# Machine-learning estimates for possibly hypothetical materials (not first-principles results)

formula, space group, system, theory, result
Mg₈Sn₂Te₁₅, I4/m, (121) face, ML-DFT-r2SCAN, work function 5.2 eV
SrPdSb, I4₁md, (112) face, ML-DFT-r2SCAN, work function 3.7 eV
C₁₀H₁₂N₄O₂SZn, P-1, -, ML-DFT-HSE06, estimated band gap 3.5 eV
Sn(OH)Cl, C2/m, -, ML-DFT-HSE06, estimated band gap 3.2 eV